Predictions of a model fitted to DFT for materials that may not exist (not calculations)

According to ML-DFT (r2SCAN), Ag1 Al3 Co1 Rh4 Zn7 in #123 has a universal elastic anisotropy index of 1.20.
At the ML-DFT (r2SCAN) level, Cu3 Ga1 Y4 in #47 shows a universal elastic anisotropy index of 0.099.
At the ML-DFT (r2SCAN) level, AgSn2(PO4)3 in R-3 shows a universal elastic anisotropy index of 0.59.
According to ML-DFT (r2SCAN), Be5 Cu2 O8 in #139 has a universal elastic anisotropy index of 1.32.
At the ML-DFT (r2SCAN) level, Co1 In1 Ir1 Zr1 in #216 shows a universal elastic anisotropy index of 0.54.
According to ML-r2SCAN+rVV10, Cs1 H3 O5 P1 S3 in #2 has a universal elastic anisotropy index of 1.72.
According to ML-DFT (r2SCAN), I1 Sn3 Y5 in #193 has a universal elastic anisotropy index of 0.072.
According to ML-DFT (r2SCAN), As3 Ca7 N2 in #65 has a universal elastic anisotropy index of 0.283.